Neural-network predictions for materials that may not exist (not calculations)

When Mn3Ru4In (Pmmm) is calculated with ML-r2SCAN, the min. plasma freq. is 2.77 eV.